Surrogate-model predictions

Im-3m Mo(110) on P42/mnm MnF2(100) / ML-r2SCAN+rVV10 (remark: this method failed a lab check: work of separation) / ideal work of separation 1.55 J m-2
tetragonal NbIr(110)/cubic Al(111) interface / ML-r2SCAN+rVV10 / ideal work of separation 4.16 J m-2